Surrogate-model predictions

Task: estimate the surrogate r2SCAN+rVV10 result for a HoHg (110)/Nb3B4 (001) junction.
Answer: work of separation 3.12 J/m²

Task: estimate the surrogate r2SCAN+rVV10 result for a GaP (100)/Cu2ZnSnS4 (100) junction.
Answer: work of separation 2.92 J/m²

Task: estimate the surrogate r2SCAN+rVV10 result for a Fe4N (110)/Gd2O3 (110) junction (remark: this method failed a lab check: work of separation).
Answer: work of separation 2.52 J/m²

Q: What does surrogate r2SCAN+rVV10 give for an YMg (110)/Ta2C (01-11) junction?
A: The work of separation is 2.66 J/m².